At the ML-r²SCAN and HSE06 level, Ag5Al2F12 (No. 91) shows a static dielectric constant of 7.8.

According to ML-HSE06+SOC, an InAlAs (In content 18.75%)/In0.6875Al0.3125As0.75Sb0.25 heterostructure, pseudomorphic on InP(001) (remark: this method failed a lab check) has a valence band offset ΔEv (positive if lower in In0.6875Al0.3125As0.75Sb0.25) of -0.59 eV.

According to ML-r²SCAN, YRu2BP (I4mm) has a ΔHf of -0.93 eV atom⁻¹.

At the ML-r²SCAN+rVV10 level, 59.8Al2O3·27.1La2O3·13.1SrO glass (remark: a learned potential made the glass) shows a dens. of 4.33 g/cm^3.

According to ML-r²SCAN, TiZn3 on top of cadmium sulfide (0001) has an interfacial energy of -0.18 J m⁻².

At the ML-r²SCAN level, Sm2Fe15Co2 (Cm) shows a plasma energy ħω_p of 3.24 eV.

According to ML-r²SCAN with HSE06 band edges, Nb on Hf's site in Sr2HfTiSi2O10 (P-1) (remark: further charges may be stable) has a (0/-) CTL above the VBM of 4.54 eV.

At the ML-r²SCAN+rVV10 with HSE06 band edges level, R-3m BaTiF6(11-20) on P63mc CdBr2(0001) [4H polytype] shows a valence band offset ΔEv (positive if lower in CdBr2) of -2.75 eV.

According to ML-r²SCAN+U, Ba2MnF7 (Immm) has an electron band mass of 10.0 m_0.

According to ML-HSE06, Ni3CdZn4Sr8S8O8 (No. 5) has a predicted band-gap energy of 2.69 eV.

According to ML-r²SCAN, AuCu2PdLa8 (No. 10) has a modulus of rigidity of 13.6 GPa.

According to ML-r²SCAN, a neutral N vacancy in Sc8C2N3 (C2/m) (N-rich) has an energy of formation of 4.81 eV.

According to ML-r²SCAN, 64La2O3·36Nb2O5 glass (remark: a learned potential made the glass) has a static dielectric constant of 23.6.

At the ML-HSE06+SOC level, an InGaN (In content 6.25%)/In0.125Al0.75Ga0.125N heterostructure, pseudomorphic on Al0.1875Ga0.8125N(0001) (remark: this method failed a lab check) shows a valence band offset ΔEv (positive if lower in In0.125Al0.75Ga0.125N) of 0.47 eV.

At the ML-r²SCAN+rVV10 level, the scandium trialuminide (100) (Pm-3m)/gallium antimonide (110) (F-43m) interface, lattice match 2 (remark: this method failed a lab check) shows a work of separation W_sep of 1.29 J m⁻².

At the ML-HSE06 level, CuLaO2 (No. 62) shows a predicted band-gap energy of 3.51 eV.

According to ML-r²SCAN+rVV10, ZrTlNaBr6 (No. 163) has a hole effective mass mh* of 0.73 m_0.

According to ML-r²SCAN+rVV10, the ditellurium pentoxide (100) (P21)/copper aluminum disulfide (110) (I-42d) interface (remark: this method failed a lab check) has a work of separation W_sep of 1.27 J m⁻².

According to ML-PBEsol+SOC, Zn9Nb6Ce2 (No. 51) has a resistivity ρ at 300 K of 92 μΩ-cm.

According to ML-r²SCAN with HSE06's shift, amorphous Sc76La24 oxynitride with 55% N (remark: a learned potential made the glass; this method failed a lab check) has a predicted Tauc gap of 2.98 eV.

According to ML-r²SCAN, VRh3 on AlAs(110) has an interfacial energy of 0.43 J m⁻².

According to ML-r²SCAN+U, Fe2Ba3Sb6O21 (No. 15) has a predicted band-gap energy of 2.59 eV.

According to ML-r²SCAN, Al3Rh2Fe (No. 123) has a modulus of rigidity of 115 GPa.

At the ML-r²SCAN level, SrZr4P6O24 (No. 148) (T/K = 300) shows an isotope-pure lattice thermal conductivity (LTC) of 0.95 W/m-K.